Estimates, from a fitted model

Table. ML-estimated band gap [eV].
O7Si2Tl2 = 3.31
AgSb(NO$_4$)$_2$ = 3.01
Ba4SbPO = 1.01
AgGeS$_4$Y = 2.61
MoS$_{0.3}$Se$_{1.7}$ = 1.61
Ar$_{0.2}$Br$_{0.8}$ = 2.25
Rb$_2$PdCl$_4$ [P4/mmm] = 1.96
Rb$_2$VAgTe$_4$ = 0.86
Nd$_3$YSe$_6$ = 1.51
SrZnSiS$_4$ = 4.14
Al$_{0.14}$Ga$_{0.86}$P = 2.29
La6Fe2NiIn2Se15 = 0.93
In0.85Ga0.15Se = 1.39
CsHo$_2$Ta$_5$Se$_2$O$_{20}$ = 3.95
MgSc$_{1.84}$Y$_{0.16}$Se$_4$ = 2.28
Ge$_{0.67}$Sn$_{0.33}$S = 1.39
Tl$_{0.4728}$Cu$_{0.4192}$Ga$_{5.503}$Se$_{7.605}$ = 1.85
Mo$_3$O$_8$W = 0.90
SF$_{5.7}$Cl$_{0.3}$ = 7.67
Na$_2$Ti$_{0.5}$Sn$_{0.5}$H$_6$O$_6$ = 4.44
DySbO$_4$ [Fm$\bar{3}$m] = 4.09
CsSmCdSe2.8S0.2 = 2.44
CuAl$_{0.46}$Cr$_{0.54}$O$_2$ = 3.25
Y$_2$Ir$_2$S$_7$ = 1.38
LiI0.6Br0.4 = 6.06
MnGe$_2$Se$_6$ [P4$_2$/mnm] = 1.64
RbHfAgS3 = 1.99
NdIn3S5.9Se0.1 = 1.16
Ge0.5Si0.5O2 = 6.80
La$_4$Cu$_3$O$_8$ = 1.83
Ca$_2$BrN = 3.05
Ba$_{0.35}$Sr$_{0.65}$TaNO$_2$ = 2.11